# Values estimated by a neural network for possibly hypothetical materials

ML-DFT-r2SCAN run on Mg6SiO8 (Fm-3m), 300 K finished: isotopically pure lattice thermal conductivity = 18 W/(m K)
ML-r2SCAN+rVV10 run on non-crystalline Ge–As–Se (59 at.% Ge, 22 at.% As and 19 at.% Se) (remark: a learned potential made the glass) finished: density = 5.0 g/cm³
ML-r2SCAN+rVV10 with HSE06 band edges run on I41/amd ZrSiO4(100) on Pm-3m BaSnO3(100) finished: valence offset (film less substrate) = -0.7 eV
ML-HSE06 with spin–orbit coupling run on Ga0.625Al0.375N/Al0.875In0.125N heterojunction, coherently strained to (0001)-oriented AlN (remark: this method failed a lab check) finished: electron barrier from the first layer into the second = 0.1 eV
ML-r2SCAN+rVV10 run on Pnma Cr3C2(001) on F-43m BeTe(110) (remark: this method failed a lab check) finished: work of separation = 1.8 J/m²
ML-r2SCAN+rVV10 run on SnS2 monolayer on an Au(100) electrode finished: unrelaxed work of separation = 0.8 J/m²
ML-r2SCAN+rVV10 run on P63/mmc NiAs(10-10) on P42/mnm TiO2(110), fit 2 (remark: this method failed a lab check) finished: work of separation = 0.4 J/m²
ML-r2SCAN+D4 run on Ca10ZrV2P9 (C2/m) finished: predicted band gap = 0.0 eV
ML-r2SCAN+rVV10 with HSE06 band edges run on CsYCdTe3 (Cmcm), Cd on Y's site (remark: further charges may be stable) finished: transition level above valence band (0/-1) = 0.4 eV
ML-r2SCAN+rVV10 run on non-crystalline HfTaAlZrOx (Hf:Ta:Al:Zr = 52:30:11:7) (remark: a learned potential made the glass) finished: Young's modulus = 131 GPa
ML-r2SCAN+rVV10 run on K2NaGaP2 (Ibam) (remark: without LO-TO splitting) finished: top optical phonon = 299 cm⁻¹
ML-DFT-r2SCAN run on Cs4Al3Ge3O12Cl (P-43n), 300 K finished: isotopically pure lattice thermal conductivity = 1.7 W/(m K)
ML-r2SCAN+rVV10 run on double-layer WFeCl5 (remark: this method failed a lab check) finished: work of separation = 0.21 J/m²
ML-r2SCAN+U run on La5Ti4O15 (I4/m) finished: shear modulus = 79 GPa
ML-DD-RSH-CAM run on K2CuAlAs2 (Ibam), C on As's site (remark: further charges may be stable) finished: transition level above valence band (0/-1) = 0.6 eV
ML-r2SCAN+rVV10 run on InSe monolayer on an Ag(100) electrode finished: unrelaxed work of separation = 0.6 J/m²